| formula | symmetry | functional | result |
|---|---|---|---|
| rhombohedral NaSr3OsO6 | R-3c, no. 167 | ML-HSE06 | electronic permittivity 3.97 |
| monoclinic Sr2UCuAgSe5 | P21, no. 4 | ML-r2SCAN and HSE06 | electronic permittivity 6.76 |
| monoclinic CuAs2O6 | C2/c, no. 15 | ML-HSE06 | electronic permittivity 3.11 |
| monoclinic scandium monosilicate | P21/c, no. 14 | ML-r²SCAN | electronic permittivity by r2SCAN 3.74 |